Input parameters for TaCoO4 (space group P42/mnm): ML-estimated Young modulus = 217 gigapascals